Calculated results with some random noise added

diamond cubic Si [Fd-3m], Ag on Si's site by approximate HSE06 (remark: at or just beyond a band edge in HSE06) => transition level below conduction band (+2/+1) 0.72 eV
wurtzite AlN [P63mc], O on N's site next to Zr on Al's site by approximate HSE06 => transition level below conduction band (+1/0) 1.04 eV